# Approximate values from a learned model for known or invented materials (not first-principles results)

With ML-r2SCAN, we obtain for tetragonal Y$_{3}$Pd$_{2}$Ga (P4/mmm, no. 123) a resistivity times mean free path along best axis of 13.0 ×10⁻¹⁶ Ω m². Calculations on orthorhombic Ca$_{5}$Pt$_{2}$Ag$_{2}$ (Cmce, no. 64) with ML-r2SCAN yield a resistivity times mean free path along best axis of 23.5 ×10⁻¹⁶ Ω m². Calculations on tetragonal BaNi$_{4}$La$_{5}$ (P4/mmm, no. 123) with ML-r2SCAN yield a resistivity times mean free path along best axis of 13.2 ×10⁻¹⁶ Ω m². With ML-r2SCAN, we obtain for orthorhombic Cu$_{5}$Si (pentacopper silicide) (Cmcm, no. 63) a resistivity times mean free path along best axis of 8.0 ×10⁻¹⁶ Ω m². With ML-r2SCAN, we obtain for tetragonal Ca$_{2}$AlIn$_{3}$Zn$_{4}$ (P$\bar{4}$m2, no. 115) a resistivity times mean free path along best axis of 12.9 ×10⁻¹⁶ Ω m². With ML-r2SCAN+rVV10, we obtain for MgBi (P63/mmc) a resistivity times mean free path along best axis of 10.3 ×10⁻¹⁶ Ω m². Calculations on triclinic Hf$_{3}$Ga$_{2}$Fe$_{23}$SiGe$_{3}$ (P1, no. 1) with ML-r2SCAN yield a resistivity times mean free path along best axis of 18.9 ×10⁻¹⁶ Ω m². Calculations on AgReOCl4 (P-1) with ML-r2SCAN+rVV10 yield a resistivity times mean free path along best axis of 22.5 ×10⁻¹⁶ Ω m². With ML-r2SCAN, we obtain for orthorhombic CrYP (Pnma, no. 62) a resistivity times mean free path along best axis of 23.0 ×10⁻¹⁶ Ω m². Calculations on orthorhombic Pd$_{6}$PtGe (Cmmm, no. 65) with ML-r2SCAN yield a resistivity times mean free path along best axis of 10.4 ×10⁻¹⁶ Ω m². With ML-r2SCAN, we obtain for orthorhombic Mn$_{9}$Pd$_{11}$Sn$_{4}$ (Cmmm, no. 65) a resistivity times mean free path along best axis of 16.5 ×10⁻¹⁶ Ω m². Calculations on hexagonal Hf$_{4}$SnSiC$_{2}$ (P$\bar{6}$m2, no. 187) with ML-r2SCAN yield a resistivity times mean free path along best axis of 12.8 ×10⁻¹⁶ Ω m². Calculations on monoclinic Mg$_{4}$Rh$_{3}$Al$_{4}$ (P2/m, no. 10) with ML-r2SCAN yield a resistivity times mean free path along best axis of 14.0 ×10⁻¹⁶ Ω m². With ML-r2SCAN, we obtain for hexagonal Ti$_{6}$NiAs$_{2}$ (P$\bar{6}$2m, no. 189) a resistivity times mean free path along best axis of 7.7 ×10⁻¹⁶ Ω m². Calculations on Sc6Al4B9 (P-3m1) with ML-r2SCAN yield a resistivity times mean free path along best axis of 14.8 ×10⁻¹⁶ Ω m². With ML-r2SCAN+U, we obtain for Sr3KFe2O8 (Pmm2) a resistivity times mean free path along best axis of 36.0 ×10⁻¹⁶ Ω m².